Estimated by a model fitted to DFT

{"formula": "wurtzite BeO", "case": "Cu atom at an interstitial site beside O substituting for Be", "xc": "ML-HSE06", "binding energy (positive if they attract) (O_Be(-2) + Cu_i(-1) → O_Be–Cu_i(-3)) [eV]": 4.47}
{"formula": "WS2", "case": "mobile interstitial Br carrying total charge +1, bulk 2H", "xc": "ML-estimated r2SCAN", "rate-limiting migration barrier [eV]": 0.61}